Predictions of a model fitted to DFT for known or invented materials (not calculations):

TlH3 [Pnma], at 300 K / ML-DFT-r2SCAN / isochoric heat capacity: 1.76 MJ/(m³ K)
CeY2ZrAg2S8 [Imma], at 300 K / ML-DFT-r2SCAN / isochoric heat capacity: 1.57 MJ/(m³ K)
ordered Sr<sub>0.5</sub>Ca<sub>1.5</sub>V<sub>3</sub>Bi<sub>2</sub>Te<sub>6</sub> [P6<sub>3</sub>, No. 173], at 300 kelvin / ML-r2SCAN+U / isochoric heat capacity: 1.38 MJ/(m³ K)
erbium dichloride [P6<sub>3</sub>/mmc, No. 194], at 300 kelvin / ML-r2SCAN+rVV10 / isochoric heat capacity: 1.56 MJ/(m³ K)